compound & symmetry & theory & hole effective mass [mₑ] \\
\hline
RbTbS2 & R-3m & ML-r2SCAN+rVV10 & 0.89 \\
ZnVO3F & Pca21 & ML-r2SCAN+rVV10 & 3.3 \\
Mg$_{35}$Mn$_4$GeO$_{40}$ & Cm & ML-r2SCAN+U & 21.4 \\
BaGaN$_3$ & C2/m & ML-DFT-r2SCAN & 1.67 \\
AcGeTe3 & P-31m & ML-r2SCAN+rVV10 & 0.71 \\
Cs6Au2I3Br & C2/m & ML-r2SCAN+rVV10 & 5.4 \\
KPO3NNa3 & P21/c & ML-DFT-r2SCAN & 15.0 \\
LiAcBe$_2$H$_8$ & P$\bar{3}$ & ML-DFT-r2SCAN & 1.37 \\
TlYHgTe$_3$ & Cm & ML-r2SCAN+rVV10 & 0.43 \\
Y4Al2O9 & Pbcn & ML-DFT-r2SCAN & 6.6 \\
BiTa3O9 & P-3 & ML-DFT-r2SCAN & 2.07 \\
Li$_2$Ag$_4$Te$_3$ & P3m1 & ML-r2SCAN+rVV10 & 0.46 \\
Sr11GaP9 & Iba2 & ML-r2SCAN+rVV10 & 0.90 \\
Li$_2$CuPdF$_6$ & I4/mmm & ML-DFT-r2SCAN & 5.2 \\
RuSbAs & Pmn2$_1$ & ML-DFT-r2SCAN & 0.72 \\
SnBS3 & P21/c & ML-r2SCAN+rVV10 & 0.95 \\
Ba3V4Zn3O14 & Fmmm & ML-r2SCAN+U & 6.8 \\
Zn$_6$CoMnO$_8$ & I$\bar{4}$ & ML-r2SCAN+U & 3.18 \\
Sn$_{14}$H$_{15}$BrN$_2$O & P2$_1$ & ML-r2SCAN+rVV10 & 1.12 \\
Ba$_3$SrSi$_2$O$_8$ & P$\bar{3}$m1 & ML-DFT-r2SCAN & 4.8 \\
Sr$_7$ZnPt$_2$O$_{12}$ & P$\bar{1}$ & ML-DFT-r2SCAN & 3.5 \\
Ga4Te4SeS & P-1 & ML-r2SCAN+rVV10 & 0.83 \\
Li$_6$PbZnGa$_4$F$_{24}$ & P312 & ML-r2SCAN+rVV10 & 13.6 \\
SrSiBH & P3m1 & ML-DFT-r2SCAN & 0.42 \\